Neural-network predictions for possibly hypothetical materials.

Task: estimate the ML-r2SCAN+rVV10 result for Sb4 Si1 Sn1 Te2 Y8 (space group P-42m, No. 111).
Answer: bare plasma frequency ω<sub>pl</sub> 2.19 eV

Task: estimate the ML-r2SCAN result for the indium rhodium sulfide InRh<sub>4</sub>S<sub>8</sub> (space group F-43m, No. 216).
Answer: estimated band gap 0.00 eV

Task: estimate the ML-r2SCAN+rVV10 result for the IrO<sub>2</sub> (110)/monolayer GeS junction.
Answer: work of separation without relaxation 2.77 J/m^2

Task: estimate the ML-r2SCAN+rVV10 result for Ge1 Ni5 Se2 (space group P6<sub>3</sub>/mmc, No. 194).
Answer: B<sub>0</sub> 74 GPa

Q: What does ML-r2SCAN give for the (010) surface plane of B2 Er2 Na2 O10 Te1 (space group P2<sub>1</sub>/c, No. 14) (remark: 4f levels left out)?
A: The ionization potential (IP) is 5.73 eV.

Task: estimate the ML-r2SCAN result for the (101) surface of Zr2N2S (space group Immm).
Answer: surface energy 1.07 J/m^2

Task: estimate the ML model of the study of adsorption in HSE06 (starting from r2SCAN's structures) result for the (001) surface plane of TiNi<sub>6</sub>Al<sub>6</sub> intermetallic (space group Immm, No. 71).
Answer: E<sub>ads</sub> of H<sub>2</sub>O (HSE06) -0.73 eV

Q: What does ML-r2SCAN give for the thorium aluminum silicide ThAlSi<sub>2</sub> (space group P-3m1, No. 164)?
A: The formation enthalpy is -0.44 eV/atom.

Q: What does ML-r2SCAN give for the (001) surface plane of barium lanthanum silver fluoride Ba<sub>2</sub>LaAgF<sub>8</sub> (space group I4/mmm, No. 139)?
A: The surface energy is 0.44 J/m^2.

Q: What does ML-r2SCAN give for the cesium chromium sulfide CsCr<sub>5</sub>S<sub>8</sub> (space group C2/m, No. 12) (at 300 kelvin)?
A: The κ<sub>L</sub> (isotopically pure) is 6.7 W/m-K.

Q: What does ML-r2SCAN+U give for Y4Mn3Cr2Co24O37 (space group R3c)?
A: The formation enthalpy is -1.76 eV/atom.

Task: estimate the ML-r2SCAN result for Be<sub>3</sub>(SbO<sub>4</sub>)<sub>2</sub>·2H<sub>2</sub>O (space group C2/c, No. 15) (remark: without LO-TO splitting).
Answer: highest optical phonon frequency at Γ 3767 cm⁻¹

Q: What does ML-r2SCAN give for crystalline AlNbN2 on amorphous HfSiO4 (remark: a learned potential made the glass; this method failed a lab check)?
A: The metal gate effective work function is 4.28 eV.

Task: estimate the ML-PBEsol result for the calcium copper nitride Ca<sub>6</sub>Cu<sub>2</sub>N (space group P2<sub>1</sub>/c, No. 14).
Answer: B<sub>0</sub> 31.7 GPa

Q: What does ML-r2SCAN give for Ba6SrCa5 (space group C2/m)?
A: The ρ(300 K) is 66 μΩ·cm.

Q: What does ML-r2SCAN+rVV10 with HSE06 band edges give for the PdBi<sub>2</sub>/monolayer GeS junction (remark: this method failed a lab check)?
A: The E<sub>c</sub> − E<sub>F</sub> at the interface is 0.83 eV.